Machine-learning estimates, not calculations

With ML-predicted r²SCAN+rVV10, we obtain for ThTe(110) (Pm3̄m)/Zr₃Ge(100) (P4₂/n) a work of separation W_sep of 2.37 J m-2.
With ML-predicted r²SCAN+rVV10, we obtain for Fddd TiSi2(111) on Pmmn Cu3Ge(001) a work of separation W_sep of 2.15 J m-2.
Calculations on NiAl(110) in contact with monoclinic tungsten trioxide-type WO₃(1̄01) with ML-predicted r²SCAN+rVV10 (remark: this method failed a lab check: a work of adhesion's change between two substrates) yield a work of separation W_sep of 0.96 J m-2.
Calculations on Au(111) (Fm3̄m)/VB₂(101̄2) (P6/mmm) with ML-predicted r²SCAN+rVV10 yield a work of separation W_sep of 2.99 J m-2.